Surrogate-model predictions

compound; method; remark; W_sep [J/m^2]
Pt₃Te₄ (0001) on Pt (110); ML-estimated r²SCAN+rVV10; -; 2.21
C2/c Ta6S(001) on R3m InSe(0001); ML-estimated r²SCAN+rVV10; this method failed a lab check: work of separation; 2.06
P-4m2 InGaSb2(100) [zincblende (110)] on R-3 MgPSe3(0001); ML-estimated r²SCAN+rVV10; -; 0.22
VIr₃ (100) on Lu (10-10); ML-estimated r²SCAN+rVV10; -; 5.26
Sn (110) on LiNbO₃ (11-20); ML-estimated r²SCAN+rVV10; this method failed a lab check: work of separation; 0.45
PdTe (10-10) on K₃P (10-10); ML-estimated r²SCAN+rVV10; this method failed a lab check: work of separation; 0.81
Cu₃NbSe₄ (110) on Si (110); ML-estimated r²SCAN+rVV10; -; 1.15
CoB (001) on Zr₅Te₄ (100); ML-estimated r²SCAN+rVV10; -; 1.93
YSi (111) on PrScO₃ (100); ML-estimated r²SCAN+rVV10; this method failed a lab check: work of separation; 1.39
In (110) on AlAs (110); ML-estimated r²SCAN+rVV10; this method failed a lab check: work of separation; 0.92
Hf₃Ge₂ (111) on Co₂B (101); ML-estimated r²SCAN+rVV10; -; 4.28
SrGd₂O₄ (100) on InGaO₃ (0001); ML-estimated r²SCAN+rVV10; -; 2.11